UAlSe4 (space group C2/m) | ML-r2SCAN+rVV10 shifted to the HSE06 gap | index of refraction n for 589 nm light: 3.35
C12H22N10O8 (space group P-1) | ML-HSE06 | estimated SOC-corrected band gap: 4.33 eV